Machine-learning estimates for known or invented materials (not calculations).

tetragonal Au₂La₂Co [P4₂/mnm] by ML-DFT (r2SCAN) → resistivity ρ at 300 K 110 μΩ cm
ZrV3N2 [R3m] by ML-DFT (r2SCAN) → resistivity ρ at 300 K 53 μΩ cm
monoclinic VTi₂Y₁₈S₁₅ [C2/m] by ML-DFT (r2SCAN) → resistivity ρ at 300 K 103 μΩ cm
tetragonal Sn₁₁Pd₄Lu₃ [P4̄] by ML-DFT (r2SCAN) → resistivity ρ at 300 K 58 μΩ cm
Zr5Sn3N [P63/mcm] by ML-DFT (r2SCAN) → resistivity ρ at 300 K 77 μΩ cm
tetragonal CaCoSi₃As₂Ru₂ [I4̄m2] by ML-DFT-PBEsol → resistivity ρ at 300 K 39 μΩ cm
orthorhombic HfSi [Pnma] by ML-DFT (r2SCAN) → resistivity ρ at 300 K 19 μΩ cm
orthorhombic Ru₄GaMg [Pmma] by ML-DFT-PBEsol → resistivity ρ at 300 K 33 μΩ cm
cubic La₅Si₂B₈ [Pm3̄m] by ML-PBEsol with spin–orbit coupling → resistivity ρ at 300 K 75 μΩ cm
monoclinic ZnFe₄C [C2/c] by ML-DFT (r2SCAN) → resistivity ρ at 300 K 46 μΩ cm
cubic MgIrDy₂ [Fm3̄m] by ML-DFT (r2SCAN) → resistivity ρ at 300 K 25 μΩ cm
monoclinic Cu₅Mg₂La [C2/m] by ML-DFT (r2SCAN) → resistivity ρ at 300 K 22 μΩ cm